# Estimates from a network trained on simulations (not simulated directly)

crystal & space group & system & theory & result \\
\hline
Hf & No. 191 & dilute Ba impurity & ML-r2SCAN & heat of solution from its element 3.09 eV \\
Li$_{10}$NbAsS$_{8}$Cl$_{4}$ & No. 44 & (110) slab & ML-r2SCAN & surface energy 0.26 J/m² \\